# Properties predicted by machine learning (not simulated directly)

C₁₄H₁₅ClN₂O (P1̄), neutral N vacancy (VN), N-rich by ML-r²SCAN+rVV10 -> E_form 1.62 eV
SrTa4O6 (P4/mmm), neutral Sr vacancy, Sr-rich by ML-r²SCAN -> E_form 2.70 eV
Mg-Hg compound MgHg₃ (Pm3̄m), neutral Hg vacancy (VHg), Hg-rich by ML-r²SCAN+rVV10 -> E_form 0.27 eV
Y-Rh-Al compound Y₃Rh₈Al₁₉ (P6₃/mmc), neutral Al vacancy (VAl), Al-rich by ML-r²SCAN -> E_form 2.02 eV
BiMg₈As₇S₈ (R3̄m), neutral S vacancy (VS), S-rich by ML-r²SCAN -> E_form 3.77 eV
chalcopyrite zinc silicon nitride, neutral N vacancy (VN), N-rich by ML-GGA-PBEsol -> E_form 5.26 eV
Au₉Bi₆Ga₂Al₄Ti₃ (P3̄m1), neutral Al vacancy (VAl), Al-rich by ML-r²SCAN -> E_form 1.66 eV
dysprosium magnesium selenide (DyMgSe₃) (R3̄), neutral Se vacancy (VSe), Se-rich by ML-HSE06+D3 -> E_form 0.42 eV